A machine-learned model estimated all of the following values to approximate the stated functional; they are not calculations or measurements. Some random noise has been added.

The entry for titanium at an interstitial site where Hf₃Si₂ meets Ge(111) (remark: an idealized interface) records the surrogate r²SCAN best-site segregation energy (interface minus semiconductor interior) as about -2.8 eV.
The surrogate r²SCAN number for the best-site segregation energy (interface minus semiconductor interior) of nitrogen occupying one Ge site in the interfacial region of Ru₂Si/Ge(110) (remark: an idealized interface) is -1.7 eV.
Surrogate r²SCAN best-site segregation energy for carbon at an interstitial site at the plane of contact between LaIr₅ (relaxed from COD 1523280) and Si(111) (remark: an idealized interface): about -2.3 eV.
The surrogate r²SCAN number for the segregation energy (energy change on moving the dopant from inside the semiconductor to its most stable interface site) of interstitial lithium at the interface of Cu on Si(111) (remark: an idealized interface) is 0.0 eV.
For the energy of segregation (dopant at the optimal interface site minus dopant in the semiconductor) for a single niobium interstitial placed at the Y-on-SiGe(001) interface (remark: an idealized interface), the surrogate r²SCAN value is -2.00 eV.
For an interstitial nickel atom placed at the Rh (fcc)-on-Si(001) interface (remark: an idealized interface), the segregation energy (negative when the best interface site is more stable than a site inside the semiconductor) at the surrogate r²SCAN level of theory is -1.11 eV.
In the case of one palladium atom in an interstitial position at the WNi₄ (relaxed from COD 1523560)/Ge(111) interface (remark: an idealized interface), the dopant segregation energy (best interface site relative to the semiconductor interior, negative if the interface is preferred) from surrogate r²SCAN is -1.7 eV.
The table lists the surrogate r²SCAN interface segregation energy for ScNi₂Ga on Si(111) with an interstitial hydrogen atom at the interface (remark: an idealized interface) as about -1.50 eV.
Property: bulk-to-interface segregation energy; system: substitutional tellurium on the Si site sitting between the Ca (fcc) film and the Si(110) surface (remark: an idealized interface); surrogate r²SCAN value: about -4.50 eV.
The interfacial segregation energy (energy at the preferred interface site, taking the semiconductor interior as zero) for a single hydrogen interstitial at the boundary between Si(110) and a film of CaGe (CrB type) (remark: an idealized interface), according to surrogate r²SCAN, is -1.69 eV.
Modelling an interstitial fluorine atom at the Si(110) face beneath a layer of Cr₃Si (remark: an idealized interface) with surrogate r²SCAN, one finds that the segregation energy is about -1.0 eV.
Here the segregation energy for a single aluminum atom replacing Si at the interface of LaSn₃ on Si(110) (remark: an idealized interface) is given by surrogate r²SCAN as -1.8 eV.
According to surrogate r²SCAN, the interface segregation energy (referenced to the dopant inside the semiconductor, negative if the best interface site attracts it) for carbon at a site normally held by Ge at the plane of contact between a-Lu₀.₈Nb₀.₂O₁.₇ and Ge(001) (remark: an idealized interface; a learned potential made the glass) equals about -1.0 eV.
Note that the surrogate r²SCAN energy of segregation (dopant at the optimal interface site minus dopant in the semiconductor) for interstitial cobalt at the junction of LaPd₃ (relaxed from COD 1523422) and Si(001) (remark: an idealized interface) is -1.7 eV.
For the tungsten interstitial in the interfacial region of Er₃Si₅/Ge(001) (remark: an idealized interface), surrogate r²SCAN gives the bulk-to-interface segregation energy as -2.95 eV.
